Machine-learning estimates, not calculations

With surrogate r2SCAN+rVV10, we obtain for Fm-3m TiC(100) on Cmc21 Cs2Se3(010) (remark: this method failed a lab check: work of separation) a work of separation of 0.35 J/m².